Estimated by a model fitted to DFT

At the ML-r2SCAN+rVV10 level, orthorhombic FeAl6(001)/cubic Li2Te(110) (remark: this method failed a lab check: work of separation) shows an ideal work of separation of 0.63 J m-2.

At the ML-r2SCAN+rVV10 level, Pm-3n Mo3Ge(100) on Pm-3n Mo3Ga(100) shows an ideal work of separation of 5.3 J m-2.

At the ML-r2SCAN+rVV10 level, cubic YH2(111)/cubic ZrO2(111) (remark: this method failed a lab check: work of separation) shows an ideal work of separation of 1.95 J m-2.

According to ML-r2SCAN+rVV10, fcc Ni(111)/orthorhombic BiInO3(010) (remark: this method failed a lab check: work of separation) has an ideal work of separation of 1.82 J m-2.

At the ML-r2SCAN+rVV10 level, CrB-type NiB(110)/hexagonal Co(10-11) shows an ideal work of separation of 3.95 J m-2.

According to ML-r2SCAN+rVV10, cubic AlP(100)/cubic Ge(110) has an ideal work of separation of 1.84 J m-2.

At the ML-r2SCAN+rVV10 level, P4/mmm MnIr(112) on I41md TaAs(001) shows an ideal work of separation of 4.61 J m-2.

At the ML-r2SCAN+rVV10 level, orthorhombic Cr3C2(100)/fcc Rh(100) shows an ideal work of separation of 5.08 J m-2.

According to ML-r2SCAN+rVV10, monoclinic TiS3(10-1)/antifluorite K2Te(110) has an ideal work of separation of 0.38 J m-2.

According to ML-r2SCAN+rVV10, hexagonal Ni3N(0001)/trigonal ZrTe2(0001) has an ideal work of separation of 1.54 J m-2.

According to ML-r2SCAN+rVV10, R-3c InF3(10-14) on P212121 GeF2(100) has an ideal work of separation of 0.97 J m-2.

At the ML-r2SCAN+rVV10 level, bcc Na(100)/tetragonal W2B(211) shows an ideal work of separation of 1.44 J m-2.

According to ML-r2SCAN+rVV10, A15 Nb3Au(111)/tetragonal TaMoN(001) has an ideal work of separation of 2.55 J m-2.

According to ML-r2SCAN+rVV10, P63/mmc Pt2Si3(10-10) on P21/c Ba2Bi2O5(100) (remark: this method failed a lab check: work of separation) has an ideal work of separation of 1.31 J m-2.

At the ML-r2SCAN+rVV10 level, C15 YPt2(110)/cubic KCl(110) (remark: this method failed a lab check: work of separation) shows an ideal work of separation of 0.58 J m-2.

At the ML-r2SCAN+rVV10 level, P21/c Pd7Se2(10-1) on P4/nmm WO3(001) (remark: this method failed a lab check: work of separation) shows an ideal work of separation of 0.73 J m-2.

At the ML-r2SCAN+rVV10 level, cubic SrPd2(100)/tetragonal MoSi2(110) shows an ideal work of separation of 2.73 J m-2.

At the ML-r2SCAN+rVV10 level, rock salt-type HfN(001) covered by CuZn(110) (remark: this method has passed no lab check, and failed one on pairs that react) shows an ideal work of separation of 2.49 J m-2.

At the ML-r2SCAN+rVV10 level, tetragonal CoPt(001)/cubic Ca(100) shows an ideal work of separation of 3.21 J m-2.

According to ML-r2SCAN+rVV10, tetragonal WSi2(001)/monoclinic TaTe2(20-1) has an ideal work of separation of 0.94 J m-2.

At the ML-r2SCAN+rVV10 level, P63/mmc Be(10-11) on P-4m2 Ga2AsP(112) [zincblende (110)] (remark: this method failed a lab check: work of separation) shows an ideal work of separation of 1.41 J m-2.

According to ML-r2SCAN+rVV10, L12 NbRh3(110)/trigonal Sc2C(01-11) has an ideal work of separation of 3.85 J m-2.

At the ML-r2SCAN+rVV10 level, L10 NbIr(101)/orthorhombic Ag3AsS4(010) (remark: this method failed a lab check: work of separation) shows an ideal work of separation of 2.55 J m-2.

According to ML-r2SCAN+rVV10, rhombohedral KSmS2(0001)/orthorhombic CaSO4(001) has an ideal work of separation of 0.23 J m-2.

At the ML-r2SCAN+rVV10 level, monoclinic ZrS3(001)/α-CdP2(100) shows an ideal work of separation of 0.39 J m-2.

According to ML-r2SCAN+rVV10, bcc Na(111)/hexagonal BeO(10-10) (remark: this method failed a lab check: work of separation) has an ideal work of separation of 0.5 J m-2.

At the ML-r2SCAN+rVV10 level, cubic YPt3(100)/defect chalcopyrite ZnAl2Te4(100) (remark: this method failed a lab check: work of separation) shows an ideal work of separation of 2.32 J m-2.

According to ML-r2SCAN+rVV10, tetragonal Ti2N(110)/SiC(110) (F-43m) (remark: this method failed a lab check: work of separation) has an ideal work of separation of 4.14 J m-2.

According to ML-r2SCAN+rVV10, fcc Ni(100)/hexagonal AlN(11-20) (remark: this method failed a lab check: work of separation) has an ideal work of separation of 2.33 J m-2.

At the ML-r2SCAN+rVV10 level, cubic La(110)/hexagonal Ho(10-10) shows an ideal work of separation of 2.02 J m-2.

According to ML-r2SCAN+rVV10, CsCl-type NdCd(110)/TiO2(101) (P4_2/mnm) (remark: this method failed a lab check: work of separation) has an ideal work of separation of 1.84 J m-2.

According to ML-r2SCAN+rVV10, fcc Ag(110)/tetragonal AgGaSe2(101) (remark: this method failed a lab check: work of separation) has an ideal work of separation of 1.22 J m-2.